ML-r2SCAN+rVV10 gives amorphous Sn51Al38N11 oxide (remark: a learned potential made the glass) a Young's modulus (Y) of 143 GPa.
ML-r2SCAN+rVV10 predicts that amorphous zirconium (mass density 2.869 g cm⁻³) (remark: a learned potential made the glass) has a Young's modulus (Y) of 99 GPa.
ML-r2SCAN+rVV10 gives amorphous Zn56Al25Sn11Ga8 oxide (remark: a learned potential made the glass) a Young's modulus (Y) of 110 GPa.
ML-r2SCAN+rVV10 gives non-crystalline La-H (27 at.% H, balance La, mass density 2.362 g cm⁻³) (remark: a learned potential made the glass) a Young's modulus (Y) of 45.5 GPa.
ML-r2SCAN+rVV10 gives amorphous Hf90H10 at 2.414 g/cm³ (remark: a learned potential made the glass) a Young's modulus (Y) of 97 GPa.
ML-r2SCAN+rVV10 predicts that non-crystalline HfSiAlON (18.6 at.% Hf, 13.6 at.% Si, 3.6 at.% Al, 52.6 at.% O and 11.5 at.% N) (remark: a learned potential made the glass) has a Young's modulus (Y) of 129 GPa.
ML-r2SCAN+rVV10 predicts that non-crystalline silicon gallium phosphorus oxide (Si0.72Ga0.14P0.14O2) (remark: a learned potential made the glass) has a Young's modulus (Y) of 61 GPa.
ML-r2SCAN meta-GGA predicts that a-Ni-Sr-Al (30 at.% Sr and 16 at.% Al, balance Ni) (remark: a learned potential made the glass; the modulus is about 15% above a fully relaxed glass's) has a Young's modulus (Y) of 44.1 GPa.
ML-r2SCAN+rVV10 predicts that non-crystalline indium silicon magnesium oxide (In0.67Si0.19Mg0.14O1.525) (remark: a learned potential made the glass) has a Young's modulus (Y) of 102 GPa.
ML-r2SCAN+rVV10 gives non-crystalline ITO (In:Sn = 83:17) (remark: a learned potential made the glass) a Young's modulus (Y) of 112 GPa.
ML-r2SCAN+rVV10 gives amorphous Hf36Si29Ir26Ta9 oxynitride with 50% N (remark: a learned potential made the glass) a Young's modulus (Y) of 147 GPa.
ML-r2SCAN+rVV10 gives a-Ti-Pt-Si (24 at.% Pt and 20 at.% Si, balance Ti, mass density 2.272 g cm⁻³) (remark: a learned potential made the glass) a Young's modulus (Y) of 139 GPa.
ML-r2SCAN+rVV10 predicts that non-crystalline SiCaMgON (23.1 at.% Si, 14.4 at.% Ca, 6.1 at.% Mg, 36.1 at.% O and 20.3 at.% N) (remark: a learned potential made the glass) has a Young's modulus (Y) of 109 GPa.
ML-r2SCAN meta-GGA predicts that amorphous Fe70B12Ni18 (remark: a learned potential made the glass; the modulus is about 15% above a fully relaxed glass's) has a Young's modulus (Y) of 152 GPa.
ML-r2SCAN+rVV10 gives amorphous Na64In26Ga10 oxide (remark: a learned potential made the glass) a Young's modulus (Y) of 55 GPa.
ML-r2SCAN+rVV10 predicts that non-crystalline niobium silicon oxide (Nb0.52Si0.48O2.26) (remark: a learned potential made the glass) has a Young's modulus (Y) of 59 GPa.
ML-r2SCAN meta-GGA gives a-Zr-B (14 at.% B, balance Zr) (remark: a learned potential made the glass; the modulus is about 15% above a fully relaxed glass's) a Young's modulus (Y) of 75 GPa.
ML-r2SCAN meta-GGA gives amorphous Si40Ni30Zn30 (remark: a learned potential made the glass; the modulus is about 15% above a fully relaxed glass's) a Young's modulus (Y) of 115 GPa.
ML-r2SCAN+rVV10 predicts that non-crystalline Si0.58C0.42:H (31 at.% H, mass density 1.766 g cm⁻³) (remark: a learned potential made the glass) has a Young's modulus (Y) of 71 GPa.
ML-r2SCAN+rVV10 predicts that amorphous S61Mo39 oxide (remark: a learned potential made the glass) has a Young's modulus (Y) of 41.8 GPa.
ML-r2SCAN+rVV10 gives non-crystalline C-In-Hf (44 at.% In and 10 at.% Hf, balance C, mass density 1.640 g cm⁻³) (remark: a learned potential made the glass) a Young's modulus (Y) of 60 GPa.
ML-r2SCAN+rVV10 gives amorphous Ga76Cu24 oxide (remark: a learned potential made the glass) a Young's modulus (Y) of 106 GPa.
ML-r2SCAN+rVV10 predicts that non-crystalline SiBaLaON (31.5 at.% Si, 6.5 at.% Ba, 5.2 at.% La, 15.9 at.% O and 40.9 at.% N) (remark: a learned potential made the glass) has a Young's modulus (Y) of 123 GPa.
ML-r2SCAN+rVV10 predicts that non-crystalline bismuth silicon oxide (Bi0.56Si0.44O1.72) (remark: a learned potential made the glass) has a Young's modulus (Y) of 55 GPa.
ML-r2SCAN+rVV10 predicts that amorphous Sb54Te11S35 (remark: a learned potential made the glass) has a Young's modulus (Y) of 23.5 GPa.
ML-r2SCAN+rVV10 gives amorphous Ge32As32Sb7Se29 (remark: a learned potential made the glass) a Young's modulus (Y) of 33.0 GPa.
ML-r2SCAN+rVV10 predicts that non-crystalline Zr-Si-Sr-Al-O (cation ratio Zr:Si:Sr:Al = 77:14:5:4) (remark: a learned potential made the glass) has a Young's modulus (Y) of 122 GPa.
ML-r2SCAN+rVV10 predicts that non-crystalline W-C-H (14 at.% C and 8 at.% H, balance W, mass density 1.830 g cm⁻³) (remark: a learned potential made the glass) has a Young's modulus (Y) of 208 GPa.
ML-r2SCAN+rVV10 gives non-crystalline YZrLaSrON (13.7 at.% Y, 11.1 at.% Zr, 9.8 at.% La, 8.1 at.% Sr, 40.7 at.% O and 16.6 at.% N) (remark: a learned potential made the glass) a Young's modulus (Y) of 86 GPa.
ML-r2SCAN meta-GGA predicts that a-Co-Fe (17 at.% Fe, balance Co) (remark: a learned potential made the glass; the modulus is about 15% above a fully relaxed glass's) has a Young's modulus (Y) of 160 GPa.
ML-r2SCAN+rVV10 gives non-crystalline B-Ta-O (cation ratio B:Ta = 95:5) (remark: a learned potential made the glass) a Young's modulus (Y) of 34.6 GPa.
ML-r2SCAN meta-GGA gives amorphous Ti69Al31 (remark: a learned potential made the glass; the modulus is about 15% above a fully relaxed glass's) a Young's modulus (Y) of 115 GPa.